Compound; Symmetry; Case; Method; Result
Gd3Yb4Li2Rb9F32; P-3m1; -; ML-DFT-r2SCAN; electron band mass 48 mₑ
CaTiO3; C2/c; neutral Ca vacancy, Ca-rich; ML-DFT-r2SCAN; ΔEf 10.56 eV
Sn4Y3; P4mm; -; ML-DFT-r2SCAN; plasma energy ħω_p 3.28 eV
SrCoIr2Ga4; R-3m; -; ML-DFT-r2SCAN; formation energy -0.46 eV/atom
Sc4GeC2; Cmcm; -; ML-DFT-r2SCAN; estimated Eg 0.00 eV
ScAlN2 (010) [wurtzite (10-10)] covered by NaCl (100); -; -; ML-r²SCAN+rVV10 with HSE06 band edges; hole barrier from the film into the substrate -3.37 eV
V8Nb3Hf; P3m1; -; ML-DFT-r2SCAN; estimated Eg 0.00 eV
PtRu3Ga2Ca4; P6_3mc; -; ML-DFT-r2SCAN; plasma energy ħω_p 2.58 eV